Properties predicted by machine learning.

With ML-r2SCAN, we obtain for amorphous As57Mg37Ti6 oxynitride with 20% N (remark: a learned potential made the glass) a per-atom formation energy of -2.01 eV per atom.
Calculations on amorphous Si64Al22La14 oxynitride with 40% N with ML-r2SCAN (remark: a learned potential made the glass) yield a per-atom formation energy of -2.28 eV per atom.
With ML-r2SCAN, we obtain for Si₀.₅₁La₀.₄₉OxNy glass (N/(N+O) = 0.35) (remark: a learned potential made the glass) a per-atom formation energy of -2.65 eV per atom.
Calculations on Ta₂O₅-Ga₂O₃-CaO glass (25.9 mol% Ga₂O₃ and 21.4 mol% CaO, balance Ta₂O₅) with ML-r2SCAN (remark: a learned potential made the glass) yield a per-atom formation energy of -2.84 eV per atom.
With ML-r²SCAN+D3, we obtain for amorphous Ge26Ga26Se31Te17 (remark: a learned potential made the glass) a per-atom formation energy of -0.26 eV per atom.
Calculations on Si₀.₈₃Al₀.₁₁Sc₀.₀₆OxNy glass (N/(N+O) = 0.37) with ML-r2SCAN (remark: a learned potential made the glass) yield a per-atom formation energy of -2.19 eV per atom.
With ML-r2SCAN, we obtain for Si₀.₈₃Sc₀.₁₅Ti₀.₀₂O₁.₉₂₅ glass (remark: a learned potential made the glass) a per-atom formation energy of -3.02 eV per atom.
With ML-r2SCAN, we obtain for Mg₀.₇₇Ti₀.₁₈Sc₀.₀₅OxNy glass (N/(N+O) = 0.31) (remark: a learned potential made the glass) a per-atom formation energy of -2.25 eV per atom.
Calculations on amorphous Al78Ga16La6 oxide with ML-r2SCAN (remark: a learned potential made the glass) yield a per-atom formation energy of -3.03 eV per atom.
Calculations on amorphous Ge17Ga10As17Se56 with ML-r²SCAN+D3 (remark: a learned potential made the glass) yield a per-atom formation energy of -0.22 eV per atom.
With ML-r2SCAN, we obtain for Si₀.₅₄Mg₀.₄₆OxNy glass (N/(N+O) = 0.33) (remark: a learned potential made the glass) a per-atom formation energy of -2.27 eV per atom.
With ML-r2SCAN, we obtain for amorphous Si77Mg14Sc9 oxynitride with 20% N (remark: a learned potential made the glass) a per-atom formation energy of -2.55 eV per atom.
Calculations on amorphous Si51Al49 oxynitride with 36% N with ML-r2SCAN (remark: a learned potential made the glass) yield a per-atom formation energy of -2.26 eV per atom.
Calculations on As₂₄Ge₄₀Sb₄Te₃₂ glass with ML-r²SCAN+D3 (remark: a learned potential made the glass) yield a per-atom formation energy of 0.07 eV per atom.
Calculations on amorphous Ge22Ga22Si13S17Te26 with ML-r²SCAN+D3 (remark: a learned potential made the glass) yield a per-atom formation energy of -0.17 eV per atom.
Calculations on Be₁₂S₂₇Si₁₄Te₄₇ glass with ML-r²SCAN+D3 (remark: a learned potential made the glass) yield a per-atom formation energy of -0.31 eV per atom.